Surrogate-model predictions

compound & space group & system & functional & result \\
\hline
corundum (Al2O3) & - & C on the O site beside B replacing an Al atom & ML-estimated HSE06 & binding energy associated with B_Al(0) + C_O(-2) → B_Al–C_O(-2) 1.45 eV \\
β-Si3N4 & - & nearest-neighbour pair of substitutional Sn on the Si site and a single Sc atom replacing Si & ML-predicted HSE06 & complex binding energy with E_F at the valence band's top 0.16 eV \\
Si-I & - & substitutional Al on the Si sublattice next to a Na_i interstitial & ML-HSE06 & binding energy (positive if they attract) (between neutral defects) 1.71 eV \\
wurtzite ZnO & P63mc & 1NN complex of the P-on-O substitution with the Zn interstitial & ML-estimated HSE06 & binding energy when E_F lies at the conduction band's bottom 1.75 eV \\